Compound; Functional; Remark; Result
Cu (100)/SnO monolayer contact; ML-r2SCAN+rVV10; -; unrelaxed work of separation W_sep 1.24 J m-2
P3121 Se(10-10) on R-3c Al2O3(0001), fit 3; ML-r2SCAN+rVV10; this method failed a lab check; work of separation per unit area 0.51 J m-2